# Values estimated by a neural network (not first-principles results)

Task: estimate the ML-r2SCAN+rVV10 with HSE06 band edges result for the Si3Ge(110) [diamond structure (100)]/KAuO2(011) heterojunction.
Answer: valence offset (film less substrate) 1.68 eV

Q: What does ML-r2SCAN+rVV10 with HSE06 band edges give for the PbZrO3(001)/AgCoO2(0001) heterojunction?
A: The valence offset (film less substrate) is -0.98 eV.

Q: What does ML-r2SCAN+rVV10 with HSE06 band edges give for I4/mcm BaTe2(101) on Pnnm RuSb2(010)?
A: The valence offset (film less substrate) is 0.29 eV.

Q: What does ML-r2SCAN+rVV10 with HSE06 band edges give for the Cu3TaSe4(110)/Bi2SiO5(100) heterojunction?
A: The valence offset (film less substrate) is 2.25 eV.

Task: estimate the ML-r2SCAN+rVV10 with HSE06 band edges result for the NaCl(100)/SrMg2Bi2(0001) heterojunction.
Answer: valence offset (film less substrate) -5.22 eV

Task: estimate the ML-r2SCAN+rVV10 with HSE06 band edges result for the cubic CdS(110)/AlGa3N4(010) [wurtzite (11-20)] heterojunction.
Answer: valence offset (film less substrate) 0.23 eV

Task: estimate the ML-r2SCAN+rVV10 with HSE06 band edges result for the ZnCr2O4(100)/SrTiO3(100) heterojunction.
Answer: valence offset (film less substrate) -0.28 eV

Task: estimate the ML-r2SCAN+rVV10 with HSE06 band edges result for the GeSb2Te4(0001)/SrDy2N2(0001) [P-3m1] heterojunction (remark: 4f levels left out).
Answer: valence offset (film less substrate) 0.57 eV